ML estimates for real and hypothetical materials (not calculations).

Within ML-r2SCAN+U+rVV10 shifted to the HSE06 gap, VH2CoS3 (R-3) is found to have a long-wavelength refractive index of 3.32. Sc2Te3 (C2/c) was studied in ML-r2SCAN+rVV10 shifted to the HSE06 gap, where its long-wavelength refractive index equals 3.40. cadmium metaborate (CdB2O4) (Fd-3m) was studied in ML-r2SCAN shifted to the HSE06 gap, where its long-wavelength refractive index equals 1.79. Within ML-r2SCAN+rVV10 shifted to the HSE06 gap, PuI2Cl2 (Cmmm) is found to have a long-wavelength refractive index of 2.30. Pb6GeF16 (R32) was studied in ML-r2SCAN+rVV10 shifted to the HSE06 gap, where its long-wavelength refractive index equals 1.75. Within ML-r2SCAN shifted to the HSE06 gap, ClCuGeF6 (C2) is found to have a long-wavelength refractive index of 1.79. U2VO9 (Cmc2_1) was studied in ML-r2SCAN+U+rVV10 shifted to the HSE06 gap, where its long-wavelength refractive index equals 2.03. Within ML-r2SCAN shifted to the HSE06 gap with spin–orbit coupling, lanthanum oxyselenide (La2O2Se) (I4/mmm) is found to have a long-wavelength refractive index of 2.32.